These calculated values have been blurred a little, so none is exact

We ran approximate HSE06 on the Ga_Al-N_O pair in θ-Al2O3 and found that its binding energy evaluated at the valence band's top is -0.5 eV.
When interstitial vanadium diffusion in hexagonal BeO (beryllium monoxide) [P6_3mc, hexagonal] (wurtzite, q = +2, unpaired electrons: 3) is calculated with approximate HSE, the migration energy in the (0 0 1) plane is 1.64 eV.
We ran approximate HSE06 on a P_N substitution paired with the Ga vacancy in wurtzite GaN (remark: P_N–v_Ga can rearrange into a lower defect) and found that its -1/-2 level relative to the VBM is 2.27 eV.
When the 0 state of Sn atom at an interstitial site in ZrSiO4 [I41/amd] (zircon-type) is calculated with approximate r2SCAN, the migration energy (along [0 0 1]) is 0.47 eV.
We ran approximate HSE06 on the Al_Hf-La_Hf complex in monoclinic HfO2 [P21/c] (remark: the host may rearrange around Al_Hf–La_Hf(0)) and found that its binding energy with pair and constituents neutral is 2.16 eV.
When the La_Zr-V_O pair in HfZrO4 [Pc] (an ordered alloy) is calculated with approximate HSE06, the binding energy with the Fermi level at mid-gap is 0.94 eV.
We ran approximate HSE06 on a vacancy left by a missing O atom and Sb on the Ge sublattice on neighbouring sites in rutile GeO2 [P42/mnm] and found that its binding energy (positive if they attract) (Fermi level at the valence band's top) is -1.64 eV.
When Sr on the Zr site paired with a Zr vacancy in the -6 charge state in ZrO2 (monoclinic) is calculated with approximate HSE06 (remark: The guest and the vacancy have formal charges of one sign, so they may repel, and be kept together only by the definition), the diffusion barrier (along [0 1 0]) is 3.38 eV.
We ran approximate HSE06 on Cl on Se's site next to O on Se's site in bulk 2H-WSe2 and found that its neutral-state association energy is 0.13 eV.
We ran approximate HSE06 on a complex of substitutional magnesium on the silicon sublattice and a hydrogen interstitial in 4H-SiC and found that its neutral complex dissociation energy is 3.65 eV.
We ran approximate HSE06 on substitutional B on the Si site next to the N vacancy in sinoite (Si2N2O) (remark: B_Si–v_N(+2) can rearrange into a lower defect; B_Si–v_N can rearrange into a lower defect; v_N can rearrange into a lower defect) and found that its binding energy (positive if they attract) (B_Si(+1) + v_N(+1) → B_Si–v_N(+2)) is 3.64 eV.
We ran approximate HSE06 on the first-neighbour pair formed by substitutional N on the O site and substitutional F on the O site in rock-salt MgO (remark: F_O–N_O(+4) may not be converged) and found that its binding energy (positive if they attract) (F_O(+1) + N_O(+3) → F_O–N_O(+4)) is -0.65 eV.
We ran approximate HSE06 on Li occupying one Al site paired with the Li-on-Al substitution at nearest-neighbour distance in wurtzite AlN [P63mc] (remark: Li_Al–Li_Al can rearrange into a lower defect) and found that its -1/-2 charge-state transition energy above the VBM is 1.39 eV.
We ran approximate HSE06 on N on O's site next to Zn on In's site in bixbyite In2O3 and found that its binding energy associated with N_O(+3) + Zn_In(-1) → N_O–Zn_In(+2) is 2.26 eV.
When interstitial Al diffusion in SnO [P4/nmm] (tetragonal, charge +3) is calculated with approximate r2SCAN (remark: The lowest form's or the saddle's largest moves, in the smaller cell and then in HSE06, add up to over 0.8 Å, so HSE06's value is less sure), the migration enthalpy (within the (0 0 1) plane) is 2.22 eV.
We ran approximate HSE06 on a Be_In substitution paired with a S_P substitution in zinc-blende InP [F-43m] and found that its binding energy with the Fermi level at the valence band's top is 0.58 eV.